Neural-network predictions for materials that may not exist.

crystal & symmetry & method & R at λ = 650 nm [%] \\
\hline
LaIrGa & Pnma & ML-r²SCAN & 51 \\